These calculated values have been blurred a little, so none is exact

Formula  Symmetry  Case  Functional  Remark  Result
β-Ga2O3  -  Zr at a Ga site paired with the Ga vacancy  approximate HSE06  the host may rearrange around Zr_Ga–v_Ga(+1); Zr_Ga–v_Ga can rearrange into a lower defect; v_Ga can rearrange into a lower defect  binding energy (positive if they attract) (Zr_Ga(+1) + v_Ga(0) → Zr_Ga–v_Ga(+1)) 0.31 eV
wurtzite GaN  P63mc  C_Ga-Ge_Ga pair  approximate HSE06  -  fixed-charge binding energy (q = +1) 0.36 eV
SiO2  P3221  Al(i)^+3, α-quartz  approximate HSE06  -  migration barrier (along [0 0 1]) 0.41 eV
cubic GaSb  -  Si on Sb's site next to a vacancy of Ga  approximate HSE06  Si_Sb–v_Ga can rearrange into a lower defect  -1/-2 ionization level above the VBM 0.16 eV
zinc-blende GaAs  -  +2 state of diffusing W interstitials, unpaired electrons: 2  approximate r2SCAN  The search reached its limit of time before it had tried every likely hop, so a lower path is likelier than usual; If the spin changes on the way, to 4 unpaired electrons, the barrier in r2SCAN could be as low as 1.17 eV; If the spin changes on the way, to 4 unpaired electrons, the barrier in HSE06 could be as low as 1.24 eV  migration enthalpy (in all three dimensions) 0.97 eV
alpha-Al2O3  R-3c  C on the O sublattice directly beside substitutional Si on the Al site  approximate HSE06  -  +1/0 level below the conduction band minimum 5.2 eV
monoclinic ZrO2  -  N on O's site next to Si on Zr's site  approximate HSE06  the host may rearrange around N_O–Si_Zr(+7); N_O–Si_Zr(+7) may not be converged  stabilization energy of the pair in N_O(+5) + Si_Zr(+1) + h⁺ → N_O–Si_Zr(+7) 1.84 eV
HfSiO4  I41/amd  Hf vacancy  approximate HSE06  v_Hf(-4) may not be converged  E(-2/-4) − E_VBM 2.04 eV